Learned estimates of DFT results for known or invented materials

ML-r2SCAN+rVV10 predicts that V_S× in LiIn₂Al₂As₃S₂ (#119) (S-rich limit) has a defect formation enthalpy ΔHf of 3.63 eV.

ML-r2SCAN predicts that V_Si× in Co₃NiSi₈ (#221) (Si-rich limit) has a defect formation enthalpy ΔHf of 2.30 eV.

ML-r2SCAN+U gives a neutral O vacancy in Mn2CrSbO6 (P-1) (O-rich) a defect formation enthalpy ΔHf of 3.77 eV.

ML-r2SCAN gives V_Ba× in Ba₃P₈Ir₄Pd₆ (#139) (Ba-rich limit) a defect formation enthalpy ΔHf of 3.41 eV.

ML-r2SCAN gives V_Mg× in Mg₂Cu₃Ge (#213) (Mg-rich limit) a defect formation enthalpy ΔHf of 1.17 eV.

ML-r2SCAN gives a neutral O vacancy in Sm3OsO7 (Cmcm) (O-rich) a defect formation enthalpy ΔHf of 4.08 eV.

ML-r2SCAN predicts that V_O× in CdTi(PO₄)₂ (#12) (O-rich limit) has a defect formation enthalpy ΔHf of 4.17 eV.

ML-r2SCAN predicts that V_O× in Ra₂Ta₅O₉ (#123) (O-rich limit) has a defect formation enthalpy ΔHf of 6.34 eV.

ML-r2SCAN+U gives V_O× in Ba₅Tc₅O₁₄ (#12) (O-rich limit) a defect formation enthalpy ΔHf of 4.18 eV.

ML-r2SCAN+rVV10 predicts that a neutral O vacancy in Ti6C13O12Se2 (Cc) (O-rich) has a defect formation enthalpy ΔHf of 5.70 eV.

ML-r2SCAN predicts that V_Ta× in TaPt₈ (#139) (Ta-rich limit) has a defect formation enthalpy ΔHf of 4.84 eV.

ML-r2SCAN gives V_La× in Sr₃La₂O₆ (#139) (La-rich limit) a defect formation enthalpy ΔHf of 11.17 eV.

ML-r2SCAN gives V_Zn× in Zr₄ZnMo₂C₂ (#12) (Zn-rich limit) a defect formation enthalpy ΔHf of 2.18 eV.

ML-r2SCAN gives a neutral N vacancy in Zr4MoC3N2 (Pc) (N-rich) a defect formation enthalpy ΔHf of 2.78 eV.

ML-r2SCAN+rVV10 predicts that V_Mg× in K₄MgBi₂ (#166) (Mg-rich limit) has a defect formation enthalpy ΔHf of 1.45 eV.

ML-r2SCAN gives a neutral B vacancy in ZrV4B2 (Cmmm) (B-rich) a defect formation enthalpy ΔHf of 3.36 eV.